Surrogate-model predictions

At the ML-HSE06 hybrid DFT level, the Si(Hf)-Lu(Hf) complex in ferroelectric orthorhombic HfO2 shows a binding energy Eb for EF at the CBM (energy released on pairing) of -0.1 eV.
At the surrogate HSE06 hybrid DFT level, the Zn(Sn)-Lu(Sn) complex in tetragonal rutile SnO2 shows a binding energy Eb for EF at the CBM (energy released on pairing) of -0.64 eV.